crystal & space group & case & theory & result \\
\hline
F$_6$RbTe & No. 62 & at 300 K & ML-r2SCAN+U & isotopically pure lattice thermal conductivity 0.5 W/m·K \\
NaNd$_2$O$_6$Ru & No. 111 & at 300 K & ML-r2SCAN meta-GGA & isotopically pure lattice thermal conductivity 3.0 W/m·K \\
Al$_2$CHfO$_4$Zn & No. 12 & temperature: 300 & ML-r2SCAN meta-GGA & lattice contribution to the thermal conductivity at 300 K (directional average, single isotope per element, r2SCAN + BTE) 11 W/m·K \\
CdHg$_2$Te$_3$ & No. 36 & - & ML-r2SCAN meta-GGA & lattice contribution to the thermal conductivity at 300 K (directional average, single isotope per element, r2SCAN + BTE) 0.6 W/m·K \\